Machine-learning estimates, not calculations

We ran ML-r2SCAN+rVV10 on Pm-3m NbRh3(110) on P63/mmc Nb4AlC3(0001) and found that its work of interfacial separation is 5.2 J m⁻². We ran ML-r2SCAN+rVV10 on orthorhombic AlGaN$_2$(100) [wurtzite (11-20)] on top of antifluorite Na$_2$O(110) and found that its work of interfacial separation is 1.3 J m⁻².